## Ga3Cu4HfSr2 (space group P-4m2)
ML-DFT (r2SCAN) results
imaginary part of the interband dielectric function at 1 eV: 35.5